# Values estimated by a neural network

Within ML-r2SCAN, LuPt2 in Fd-3m, No. 227 is found to have a bulk resistivity at room temperature of 36.3 micro-ohm cm.
Within ML-r2SCAN, ThCu2In in Fm-3m, No. 225 is found to have a bulk resistivity at room temperature of 21.1 micro-ohm cm.
SrPdZnSn2 in P321 was studied in ML-PBEsol with spin–orbit coupling, where its bulk resistivity at room temperature equals 26.0 micro-ohm cm.
Within ML-r2SCAN, ScHf3C4 in Pm-3m, No. 221 is found to have a bulk resistivity at room temperature of 8.8 micro-ohm cm.
Within ML-r2SCAN, LaIr in R-3m is found to have a bulk resistivity at room temperature of 39.1 micro-ohm cm.
Within ML-PBEsol with spin–orbit coupling, ZnBiAsPPt10 in P4/m, No. 83 is found to have a bulk resistivity at room temperature of 52 micro-ohm cm.
Fe6Al2H in Fm-3m, No. 225 was studied in ML-r2SCAN, where its bulk resistivity at room temperature equals 27.7 micro-ohm cm.
Within ML-r2SCAN, YVFe11Si7 in I-4m2, No. 119 is found to have a bulk resistivity at room temperature of 100 micro-ohm cm.
Mg2HfIr2Ag in P4/mmm was studied in ML-r2SCAN, where its bulk resistivity at room temperature equals 8.8 micro-ohm cm.
Within ML-r2SCAN, Mn2CoAl2Ge in P4/mmm, No. 123 is found to have a bulk resistivity at room temperature of 24.4 micro-ohm cm.
AuNb2 in Fd-3m, No. 227 was studied in ML-PBEsol with spin–orbit coupling, where its bulk resistivity at room temperature equals 75 micro-ohm cm.
BaSi2 in P-3m1 was studied in ML-PBEsol, where its bulk resistivity at room temperature equals 29.0 micro-ohm cm.
Within ML-PBEsol, SrCePt2H6 in Fm-3m, No. 225 is found to have a bulk resistivity at room temperature of 19.9 micro-ohm cm.
Within ML-r2SCAN, La2YGa6Ir3 in Cmm2, No. 35 is found to have a bulk resistivity at room temperature of 65 micro-ohm cm.
Ba5PbBi2 in Cmcm was studied in ML-PBEsol with spin–orbit coupling, where its bulk resistivity at room temperature equals 178 micro-ohm cm.
Within ML-r2SCAN, Li2Rh3As in P4/nmm, No. 129 is found to have a bulk resistivity at room temperature of 7.9 micro-ohm cm.
Ti6OBr2 in P-31m, No. 162 was studied in ML-r2SCAN, where its bulk resistivity at room temperature equals 106 micro-ohm cm.
Co4Sn in I4/m, No. 87 was studied in ML-PBEsol, where its bulk resistivity at room temperature equals 10.9 micro-ohm cm.
Within ML-r2SCAN, BaBe2 in P6_3/mmc, No. 194 is found to have a bulk resistivity at room temperature of 69 micro-ohm cm.
Within ML-r2SCAN, YAl2Ca2 in P-3m1, No. 164 is found to have a bulk resistivity at room temperature of 49 micro-ohm cm.
LuLiAs2 in C2/m was studied in ML-r2SCAN, where its bulk resistivity at room temperature equals 43.7 micro-ohm cm.
Within ML-r2SCAN, Ti5CrMn4 in P4/mmm is found to have a bulk resistivity at room temperature of 33.2 micro-ohm cm.
GdFeSi in R3m, No. 160 was studied in ML-PBEsol, where its bulk resistivity at room temperature equals 71 micro-ohm cm.
Pd7S4 in P21212 was studied in ML-r2SCAN, where its bulk resistivity at room temperature equals 101 micro-ohm cm.
CaCoAs2Ir2Pt5 in I4/mmm, No. 139 was studied in ML-r2SCAN, where its bulk resistivity at room temperature equals 26.2 micro-ohm cm.
SrScCd4P8 in R3m, No. 160 was studied in ML-r2SCAN, where its bulk resistivity at room temperature equals 92 micro-ohm cm.
Within ML-PBEsol, FeRh5 in Amm2, No. 38 is found to have a bulk resistivity at room temperature of 26.4 micro-ohm cm.
Within ML-r2SCAN, Cu7Ni2Se12 in P-31m, No. 162 is found to have a bulk resistivity at room temperature of 92 micro-ohm cm.
Ir3GaAs2 in Pnma, No. 62 was studied in ML-r2SCAN, where its bulk resistivity at room temperature equals 50 micro-ohm cm.
Nd3Ir4Sn2Ge2 in Immm, No. 71 was studied in ML-PBEsol, where its bulk resistivity at room temperature equals 74 micro-ohm cm.
YbZn2Sn2 in P-3m1, No. 164 was studied in ML-PBEsol with spin–orbit coupling, where its bulk resistivity at room temperature equals 27.3 micro-ohm cm.
Within ML-r2SCAN, Ta8RhC4 in R3m, No. 160 is found to have a bulk resistivity at room temperature of 84 micro-ohm cm.